Be2 Cd1 Se3 [Cc] was studied in ML-r²SCAN, where its stabilisation energy of the hole polaron equals 35 meV. Ni1 Pd1 Pt1 Rh1 [I-4m2] was studied in ML-r²SCAN, where its B/G equals 2.36. Hf1 S7 Si3 Te1 [Pmmn] was studied in ML-r2SCAN+rVV10 and r2SCAN, where its hole effective mass including the polaron correction equals 1.57 m_e. Co on Cu's site in Cu3In2GaSe6 [C2] was studied in ML-r2SCAN, against HSE06's band edges, where its ionization energy of the deepest defect level, measured from the nearer band edge equals 0.228 eV.